Surrogate-model predictions

2H-MoS2 (space group P63/mmc), Sb on Mo's site next to Si on S's site
functional: ML-predicted HSE06
binding energy (Fermi level at the conduction band's bottom): -0.5 eV

c-Si, nearest-neighbour pair of a single Co interstitial and Sb at a site normally held by Si
functional: ML-predicted HSE06
binding energy of the neutral pair: 0.06 eV

β-Ga2O3, O_i defect and Be occupying one Ga site side by side
functional: estimated HSE06
binding energy with the Fermi level at mid-gap: 0.69 eV

monoclinic HfO2, one N atom in an interstitial position directly beside Cu at an interstitial site
functional: ML-estimated HSE06
binding energy (positive if they attract) (Fermi level at the conduction band's bottom): 0.13 eV